Machine-learning estimates, not calculations

Q: What does estimated r2SCAN+rVV10 give for the interface between Rh(111) and Al2O3(100) (β-gallia structure) (remark: this method failed a lab check: a work of adhesion's change between two substrates)?
A: The work of separation is 0.79 J/m².